{"formula": "Sr5P8", "sg": "C2/m", "case": "S on P's site, in the growth that favours it most", "xc": "ML-r2SCAN+rVV10 with HSE06 band edges", "remark": "further charges may be stable", "defect formation energy at the valence band maximum (q = +1) [eV]": 0.03}
{"formula": "Pt5PdB", "sg": "P4/mmm", "xc": "ML-r2SCAN", "square root of the mean-square Fermi velocity [×10⁵ m/s]": 4.61}
{"formula": "In(101)/TiN(110) stack", "xc": "ML-r2SCAN+rVV10", "vertical distance across the interface [Å]": 2.33}
{"formula": "BeTeAlBBr6", "sg": "C2", "xc": "ML-HSE06", "volume per atom [Å3/atom]": 34.0}
{"formula": "GaSnTaO6", "sg": "P2/c", "xc": "ML-r2SCAN+rVV10", "estimated direct band gap [eV]": 3.67}
{"formula": "orthorhombic ytterbium orthoaluminate", "case": "T/K = 300", "xc": "ML-r2SCAN", "wave-like tunneling share of κL in percent": 5.0}
{"formula": "MnP-type cobalt arsenide", "xc": "ML-r2SCAN", "largest atom-resolved magnetic moment [Bohr magnetons]": 0.40}
{"formula": "Ag3TiSe2S2", "sg": "Cmm2", "xc": "ML-r2SCAN", "ρλ product along the least favorable axis [×10⁻¹⁶ Ω m²]": 53}